ML-r2SCAN predicts that TiTa6Rh2 (space group I4/mcm, #140) has a modulus of elasticity in tension of 229 GPa.